Estimates for ideal, clean interfaces

PtAs$_2$(110) (Pa$\bar{3}$)/NaInSe$_2$(10$\bar{1}$4) (R$\bar{3}$m) junction
functional: estimated r2SCAN+rVV10
ideal work of separation (W$_{sep}$): 0.6 J/m^2

P63/mmc Pt2Si3(0001) on Pnma ZrPtGe(101)
functional: estimated r2SCAN+rVV10
ideal work of separation (W$_{sep}$): 2.7 J/m^2

PrMg(110) (Pm$\bar{3}$m)/WC(11$\bar{2}$0) (P$\bar{6}$m2) junction
functional: estimated r2SCAN+rVV10
ideal work of separation (W$_{sep}$): 3.1 J/m^2

Fm-3m Pd(111) on Fm-3m HoTe(100)
functional: estimated r2SCAN+rVV10
ideal work of separation (W$_{sep}$): 2.8 J/m^2

TaN(11$\bar{2}$0) (P$\bar{6}$2m)/Ba$_3$In$_2$O$_6$(001) (I4/mmm) junction
functional: estimated r2SCAN+rVV10
remark: this method failed a lab check: work of separation
ideal work of separation (W$_{sep}$): 1.5 J/m^2

Mo$_3$Ge(100) (Pm$\bar{3}$n)/RbCaF$_3$(100) (Pm$\bar{3}$m) junction
functional: estimated r2SCAN+rVV10
remark: this method failed a lab check: work of separation
ideal work of separation (W$_{sep}$): 0.9 J/m^2

SrAg$_5$(0001) (P6/mmm)/Sb(0001) (R$\bar{3}$m) junction
functional: estimated r2SCAN+rVV10
ideal work of separation (W$_{sep}$): 1 J/m^2

Pm-3n V3Ge(110) on Amm2 KNbO3(010)
functional: estimated r2SCAN+rVV10
remark: this method failed a lab check: work of separation
ideal work of separation (W$_{sep}$): 2.4 J/m^2

NbSe$_2$(0001) (P6$_3$/mmc)/BaMgF$_4$(010) (Cmc2$_1$) junction
functional: estimated r2SCAN+rVV10
remark: this method failed a lab check: work of separation
ideal work of separation (W$_{sep}$): 0.3 J/m^2

Co$_2$MnSi(111) (Fm$\bar{3}$m)/Ca(111) (Fm$\bar{3}$m) junction
functional: estimated r2SCAN+rVV10
ideal work of separation (W$_{sep}$): 3.1 J/m^2

Im-3m Cs(110) on P4/mmm CuAu(001)
functional: estimated r2SCAN+rVV10
ideal work of separation (W$_{sep}$): 1 J/m^2

GaF$_3$(10$\bar{1}$4) (R$\bar{3}$c)/AlF$_3$(01$\bar{1}$2) (R$\bar{3}$c) junction
functional: estimated r2SCAN+rVV10
ideal work of separation (W$_{sep}$): 1.3 J/m^2

Ir$_3$Si(101) (I4/mcm)/BaCO$_3$(100) (Pnma) junction
functional: estimated r2SCAN+rVV10
remark: this method failed a lab check: work of separation
ideal work of separation (W$_{sep}$): 0.9 J/m^2

La$_2$Sn$_2$O$_7$(100) (Fd$\bar{3}$m)/WO$_3$(001) (P4/nmm) junction
functional: estimated r2SCAN+rVV10
ideal work of separation (W$_{sep}$): 1.1 J/m^2

Pm-3m LaPb3(100) on I-42d ZnSiAs2(100)
functional: estimated r2SCAN+rVV10
remark: this method failed a lab check: work of separation
ideal work of separation (W$_{sep}$): 1 J/m^2

Al$_3$Sc(111)–CoSi(110) interface
functional: estimated r2SCAN+rVV10
remark: this method has passed no lab check, and failed one on pairs that react
separation work: 2.6 J/m^2